A fitted model's guesses for materials that may not exist.

ML-r²SCAN run on a-Ga14Te86 (remark: a learned potential made the glass) finished: DC dielectric constant = 31.8
ML-r²SCAN run on orthorhombic YMg7PdPt15Rh3 (Pnma) finished: unscreened plasma frequency = 3.12 eV
ML-r²SCAN run on orthorhombic SrGeO2 (Pbcm) finished: ion-clamped dielectric constant (r²SCAN) = 4.02
ML-r²SCAN+rVV10 with HSE06 band edges run on Cd4SnSe3S2 (Pmn21), interstitial Se (remark: further charges may be stable) finished: ε(0/+1) − E_v = 0.22 eV
ML-HSE06 run on orthorhombic GaAlSiO4 (Pna2_1) finished: estimated energy band gap = 3.99 eV
ML-r²SCAN run on triclinic Ag16In8Al8OSe31 (P1) finished: estimated energy band gap = 0.87 eV
ML-r²SCAN+rVV10 run on CoAl(110)/SrMoO4(112) (remark: this method failed a lab check) finished: ideal work of separation (W_sep) = 0.84 J/m2
ML-r²SCAN run on monoclinic Sr4CoZn3 (Pm) finished: heat of formation = -0.06 eV per atom
ML-r²SCAN with HSE06 band edges run on Fe2As on 4H-SiC(000-1) (remark: this method failed a lab check) finished: n-type Schottky barrier height = 1.43 eV
ML-r²SCAN+rVV10 run on a-(Ga2O3)0.743(P2O5)0.092(SiO2)0.165 (remark: a learned potential made the glass) finished: modulus of elasticity in tension = 94 GPa
ML-r²SCAN run on orthorhombic Ca3Zr2Zn3(021) surface (Cmcm) finished: electron work function = 2.82 eV
ML-r²SCAN run on monoclinic Li2CaCeS4 (P2/m) finished: heat of formation = -1.93 eV per atom
ML-r²SCAN run on monoclinic CaAl2O2(OH)4 (C2/c) finished: hole eff. mass = 4.1 mₑ
ML-HSE06 + SOC run on In0.5625Al0.4375As0.875P0.125/In0.1875Al0.8125As0.5625Sb0.4375 on Al0.5Ga0.5As(001) (remark: this method failed a lab check) finished: valence band offset of In0.5625Al0.4375As0.875P0.125 with respect to In0.1875Al0.8125As0.5625Sb0.4375 = -0.45 eV
ML-r²SCAN+rVV10 run on a-(ZrO2)0.65(GeO2)0.35 (remark: a learned potential made the glass) finished: ρ = 5.06 g/cc
an ML model of the study of a defect (r²SCAN, against HSE06's band edges) run on MgIn2GeN4 (I-42m), Zn on Ge's site (remark: further charges may be stable) finished: defect formation energy E_f (E_F at midgap, most favorable chemical potentials) = 3.46 eV